At the ML-HSE level, Cr replacing Al (Cr$_\text{Al}$) in GaAlAs$_2$ in R3m, no. 160 (remark: further charges may be stable) shows a (0/+1) defect level above the top of the valence band of 0.11 eV.
According to ML-r²SCAN, the (100) surface of SrHfSnS5 in P21/m has a VBM depth below vacuum of 5.93 eV.
At the ML-r²SCAN level, W$_{12}$SiB$_{35}$ in P1, no. 1 shows a plasma frequency ω$_p$ of 2.69 eV.
According to ML-HSE06 with spin–orbit coupling, the junction between In$_x$Ga$_{1-x}$As (x = 0.875) and Al$_{0.5625}$Ga$_{0.4375}$As$_{0.4375}$Sb$_{0.5625}$ grown on InAs$_{0.875}$P$_{0.125}$(001) (remark: this method failed a lab check) has a valence band offset E$_v$(In$_{0.875}$Ga$_{0.125}$As) − E$_v$(Al$_{0.5625}$Ga$_{0.4375}$As$_{0.4375}$Sb$_{0.5625}$) of -0.21 eV.
At the ML-r²SCAN level, ZnMn$_2$Se$_4$ in Fd$\bar{3}$m, no. 227 shows a heat of formation of -0.76 eV atom⁻¹.
At the ML-r²SCAN level, the (112) KBa$_2$AlO$_4$ surface in Pnma, no. 62 shows an E$_{surf}$ of 0.76 J/m².
At the ML-r²SCAN level, the (100) Ni$_7$ZnIn$_2$ surface in I4/mmm, no. 139 shows an E$_{surf}$ of 1.58 J/m².
At the ML-r2SCANh level, AcNdO$_3$ in Pnma, no. 62 shows an ε$_s$ of 35.4.
According to ML-r²SCAN, amorphous Co$_{19}$Fe$_{66}$Mg$_{12}$Y$_3$ (remark: a learned potential made the glass) has a mass density (ρ) of 6.79 g/cm3.
At the ML-HSE level, Y$_2$Te$_5$O$_{13}$ in P$\bar{1}$, no. 2 shows an estimated E$_{gap}$ of 4.19 eV.
According to ML-r2SCAN+rVV10, C10H8N2O2S2Ti in P-1 has an effective mass of holes of 5.5 mₑ.
At the ML-r²SCAN level, the (010) YCdO$_3$ surface in Pnma, no. 62 shows a H adsorption energy (r2SCAN) of -2.14 eV.
At the ML model of a learned potential level, amorphous Si$_{0.67}$Ti$_{0.33}$O$_x$N$_y$ (N/(N+O) = 0.33) shows a mass density (ρ) of 3.02 g/cm3.
According to ML-r2SCAN+rVV10, C11H13ScClO5S in P-1 has an electron band mass of 9.1 mₑ.
According to ML-r²SCAN, an isolated As solute atom in Y in P6$_3$/mmc, no. 194 has a solution energy E$_{sol}$ (elemental solute reference) of -2.20 eV.
According to ML-r²SCAN, the (111) Nb$_7$P$_4$ surface in Fddd, no. 70 has an E$_{surf}$ of 2.07 J/m².
At the ML-HSE level, amorphous Ga$_{34}$Sb$_{17}$Se$_{49}$ (remark: a learned potential made the glass) shows an estimated bandgap energy with band tails omitted of 2.05 eV.
According to ML-HSE06 with spin–orbit coupling, the junction between GaAs and In$_x$Al$_{1-x}$P (x = 0.5) grown on AlP$_{0.375}$Sb$_{0.625}$(001) (remark: this method failed a lab check) has a conduction band offset E$_c$(In$_{0.5}$Al$_{0.5}$P) − E$_c$(GaAs) of 0.39 eV.
According to an ML model of a dielectric-dependent hybrid with spin–orbit coupling, the junction between KTa$_x$Nb$_{1-x}$O$_3$ (x = 0.5) and SrHfO$_3$ grown on CaTiO$_3$(001) (remark: this method failed a lab check) has a valence band offset E$_v$(KTa$_{0.5}$Nb$_{0.5}$O$_3$) − E$_v$(SrHfO$_3$) of 0.09 eV.
At the ML-r²SCAN level, the (01$\bar{1}$2) Ag$_3$CrF$_6$ surface in R$\bar{3}$c, no. 167 shows a F adsorption energy (r2SCAN) of 0.64 eV.
At the ML-r2SCAN+rVV10 level, Cu and Sn on each other's sites in CuSnO3 in Pmma (charge: 0) shows a defect formation energy E$_{form}$ of a closely spaced antisite pair of 1.52 eV.
At the ML-r2SCAN+rVV10 level, CoAsTaS$_5$ in P1, no. 1 shows a heat of formation of -0.62 eV atom⁻¹.
At the ML-r2SCAN+rVV10 level, amorphous Ta$_2$O$_5$-Bi$_2$O$_3$ (34 mol% Bi$_2$O$_3$, balance Ta$_2$O$_5$) (remark: a learned potential made the glass) shows an energy of formation of -2.59 eV atom⁻¹.
At the ML-r2SCAN with HSE06 band edges level, a Ti$_3$Rh$_5$/Si (110) Schottky contact, with Be segregation (remark: this method failed a lab check) shows an electron injection barrier of 0.62 eV.
According to ML-r²SCAN, LaMg$_{15}$UCo$_{10}$Au in Cmmm, no. 65 has a bulk modulus of 66 GPa.
At the ML-r²SCAN level, Rb2TlBaBi4O12 in P4/mmm shows an orientation-averaged linear expansion coefficient α(300 K) of 12.3 ppm/K.
At the ML-r2SCAN+rVV10 level, C$_5$H$_{11}$NO$_5$S in P$\bar{1}$, no. 2 shows an effective mass of holes of 12.6 mₑ.
At the ML-r2SCAN+rVV10 with HSE06 band edges level, rhombohedral Sb$_2$TeSe$_2$ (0001) covered by cubic KCl (100) shows a valence band offset E$_v$(KCl) − E$_v$(Sb$_2$TeSe$_2$) of -2.29 eV.
According to ML-r²SCAN, the (110) Ta$_5$Sc$_2$ surface in I4/mmm, no. 139 has an electron work function of 4.32 eV.
At the ML-r²SCAN level, a neutral Ge vacancy in Sr3Sn8Ge3 in Pnnm (Ge-rich) shows a defect formation energy of 0.77 eV.
At the ML-r2SCAN+U level, Sc$_3$FeO$_6$ in Cmc2$_1$, no. 36 shows an estimated E$_{gap}$ of 3.01 eV.
According to ML-r²SCAN, Sr$_2$Sc$_3$In$_3$Ga$_6$Te$_{22}$ in P3$_1$, no. 144 has a shear modulus G of 13.5 GPa.